ML-r²SCAN+rVV10 gives Bi4Te5S (Cm) (at T = 300 K) a κ_lat without phonon-isotope scattering of 1.2 W/(m·K).

ML-r²SCAN+rVV10 predicts that KAl2GeAs (P63mc) (remark: without LO-TO splitting) has a highest Γ-point phonon frequency of 369 cm-1.

an ML model of the study of adsorption in HSE06 (starting from r²SCAN+rVV10's structures) gives the (001) intermetallic HfIrGa2 surface (Cmcm) a HSE06 adsorption energy of CO of -1.8 eV.

ML-r²SCAN gives zirconium copper arsenide (ZrCuAs2) (Pbcn) an estimated VBM–CBM gap of 0.0 eV.

ML-r²SCAN gives an amorphous SiO2–HfO2 dielectric stack incorporating a layer of Al–Bi–O with cation fractions of 50% Al and 50% Bi (remark: a learned potential made the glass; this method failed a lab check; the HfO2 is largely crystalline) a Vth shift of -0.35 V.

ML-r²SCAN+rVV10 with HSE06 band edges gives ML Bi2Se3 supported on Pd (111) (remark: this method failed a lab check) an electron injection barrier of -0.5 eV.

ML-r²SCAN gives lithium strontium nitride (Li4SrN2) (I41/amd) a heat of formation of -0.5 eV/atom.

ML-r²SCAN+rVV10 gives the (100) Nd3Tl3Ge2Se6S4 surface (P1) (from the bulk band edges) (remark: 4f levels left out) an ionisation energy of 5.3 eV.

ML-r²SCAN+rVV10 predicts that a-Zr0.59Mg0.37Al0.04Ox (remark: a learned potential made the glass) has a modulus of elasticity in tension of 136 GPa.

ML-r²SCAN gives lead zirconium oxide (Pb3Zr12O10) (Fm-3m) an estimated VBM–CBM gap of 0.0 eV.

ML-r²SCAN+rVV10 gives the (510) Cd(H2TaO2)2 surface (C2/c) an ionisation energy of 6.4 eV.

ML-r²SCAN+rVV10 gives MgGe2Ga2 (P-3m1) a shear modulus of 24 GPa.

ML-r²SCAN predicts that Pd and Ti on each other's sites in intermetallic Ti3Ni3Bi3Pd (Ibca) (charge: 0) has a formation energy of a pair of neighbouring anti-site defects of 1.0 eV.

ML-r²SCAN gives amorphous As53Si47 (remark: a learned potential made the glass) a static dielectric constant ε0 of 13.

ML-r²SCAN+rVV10 predicts that P21/m MoTe2(001) on P63/mmc WSe2(0001) (remark: this method failed a lab check) has a W_sep of 0.3 J m-2.

ML-r²SCAN predicts that amorphous As39Nb33Sn28 oxide (remark: a learned potential made the glass) has a static dielectric constant ε0 of 13.